monoclinic Al2LaN3 (Cc), T/K = 300 by ML-r2SCAN => median phonon mean free path for heat conduction 95 nm
orthorhombic Fe2PbO4 (Ama2), T/K = 300 by ML-r2SCAN => median phonon mean free path for heat conduction 4.9 nm
monoclinic Y2TbKS5 (C2/m), T/K = 300 by ML-r2SCAN+rVV10 => median phonon mean free path for heat conduction 25.5 nm
rhombohedral HgK2Cs2Sb2 (R-3m), T/K = 300 by ML-r2SCAN+rVV10 => median phonon mean free path for heat conduction 16.6 nm